Predictions of a model fitted to DFT for known or invented materials (not simulated directly):

ML-r2SCAN+rVV10 with HSE06 band edges run on GeSe(100)/SiC(110) (F4̄3m) stack finished: valence offset (film less substrate) = 0.9 eV
ML-r2SCAN run on RhCoSr₂O₂ in Pmmm, No. 47 finished: shear modulus = 52 GPa
ML-r2SCAN with HSE06 band edges run on TaS₂/Si(001) (remark: this method failed a lab check) finished: electron barrier = 0.3 eV
ML-HSE06+SOC run on In₀.₁₂₅Ga₀.₈₇₅As₀.₁₂₅Sb₀.₈₇₅/In₀.₆₈₇₅Al₀.₃₁₂₅As₀.₇₅Sb₀.₂₅ heterojunction on InAs(001) (remark: this method failed a lab check) finished: hole barrier from the first layer into the second = 0.5 eV
ML-r2SCAN+rVV10 run on TaSbTe8Ir2 in Cmmm finished: estimated band gap = 0.0 eV
ML-r2SCAN run on Lu12Ti10GeSiO42 in C2/c, (010) surface finished: surface energy = 1.3 J/m²
ML-r2SCAN+rVV10 run on monolayer BiOI/HfTe₂ finished: unrelaxed work of separation = 0.2 J/m²
ML-DD-RSH-CAM run on GaAs in P6₃mc, No. 186, point defect As_{Ga} (remark: further charges may be stable) finished: transition level above valence band (+1/0) = 0.8 eV
ML-r2SCAN+rVV10 run on CaWO₄(001) grown on SiO₂(001) (P4₁2₁2) (remark: this method failed a lab check) finished: work of separation = 2.1 J/m²
ML-r2SCAN run on amorphous Co50B30W20 (remark: a learned potential made the glass) finished: density = 11.4 g/cm³
ML-HSE06 run on BeSeP in Pna2₁, No. 33 finished: formation energy = -0.5 eV per atom
ML-r2SCAN run on Au₅AgGe in P4/mmm, No. 123 finished: formation energy = 0.0 eV per atom
ML-r2SCAN+rVV10 run on Si-Ge-S glass (32 at.% Ge and 26 at.% S, balance Si) (remark: a learned potential made the glass) finished: Young's modulus = 73 GPa
ML-r2SCAN run on NaLiTiCr2S6 in P-1 finished: mean lattice thermal conductivity with one isotope of each element at 300 K by the Boltzmann equation in r2SCAN = 2.9 W/(m K)
ML-r2SCAN, from the Fermi surface run on BaCa3CoNi in Amm2 finished: mean plasma frequency = 1.8 eV
ML-HSE06 run on W₃Sc₂La₄N₁₂ in I4₁/a, No. 88 finished: electronic permittivity = 7.1